Approximate values from a learned model for materials that may not exist (not simulated directly):

Q: What does ML-DFT-PBEsol give for MgTi6Au6Zn2Bi2 [I-4m2]?
A: The formation energy is -0.3 eV per atom.

Q: What does ML-r²SCAN+rVV10 give for Ba6N3H2Cl [P-3m1]?
A: The formation energy is -1.0 eV per atom.

Task: estimate the ML-DFT-r2SCAN result for PmP2O6Br [No. 96].
Answer: formation energy -2.6 eV per atom

Task: estimate the ML-r²SCAN+rVV10 result for Ga2CS [No. 160].
Answer: formation energy -0.4 eV per atom

Q: What does ML-DFT-r2SCAN give for Sc2Mo6N3 [Pmma]?
A: The formation energy is -0.8 eV per atom.

Task: estimate the ML-DFT-r2SCAN result for YbY4AgAlBi [No. 46].
Answer: formation energy -0.5 eV per atom

Task: estimate the ML-r²SCAN+rVV10 result for the indium gallium telluride InGa3Te4 [No. 156].
Answer: formation energy -0.4 eV per atom

Task: estimate the ML-DFT-r2SCAN result for UMo13P9 [P21].
Answer: formation energy -0.6 eV per atom

Task: estimate the ML-DFT-r2SCAN result for TlRh(SO4)2 [C2/m].
Answer: formation energy -1.3 eV per atom

Task: estimate the ML-DFT-PBEsol result for Zr5CoSb2 [I4/mcm].
Answer: formation energy -0.6 eV per atom

Task: estimate the ML-r²SCAN+rVV10 result for SiBiP [Cc].
Answer: formation energy 0.0 eV per atom

Q: What does ML-r²SCAN+U+rVV10 give for the rubidium lithium manganese chloride RbLiMnCl4 [No. 4]?
A: The formation energy is -1.9 eV per atom.

Task: estimate the ML-DFT-r2SCAN result for Te9O2N4 [C2/m].
Answer: formation energy 0.1 eV per atom

Q: What does ML-DFT-r2SCAN give for La4BiN2 [Cmcm]?
A: The formation energy is -1.2 eV per atom.

Q: What does ML-DFT-r2SCAN give for ReCoOs2 [Pmmn]?
A: The formation energy is 0.0 eV per atom.

Task: estimate the ML-DFT-r2SCAN result for Na2Zn(SeO4)2·2H2O [No. 2].
Answer: formation energy -1.2 eV per atom

Q: What does ML-DFT-r2SCAN give for the zinc nickel silicide ZnNi3Si4 [No. 6]?
A: The formation energy is -0.3 eV per atom.

Q: What does ML-DFT-r2SCAN give for the lithium dysprosium oxide LiDyO2 [No. 15]?
A: The formation energy is -3.2 eV per atom.

Q: What does ML-r²SCAN+rVV10 give for the cesium thallium indium antimonide Cs2TlInSb2 [No. 2]?
A: The formation energy is -0.5 eV per atom.

Task: estimate the ML-DFT-HSE06 result for the lead titanium telluride Pb15TiTe16 [No. 229].
Answer: formation energy -0.5 eV per atom

Task: estimate the ML-DFT-r2SCAN result for BaLi2MgAl2Au2 [No. 148].
Answer: formation energy -0.5 eV per atom

Task: estimate the ML-DFT-HSE06 result for the zirconium tungsten oxide ZrW2O8 [No. 31].
Answer: formation energy -2.5 eV per atom

Q: What does ML-r²SCAN+U give for Ca2Mn3ReIrO12 [No. 14]?
A: The formation energy is -2.1 eV per atom.

Q: What does ML-r²SCAN+rVV10 give for Bi2VTe5 [R-3m]?
A: The formation energy is -0.2 eV per atom.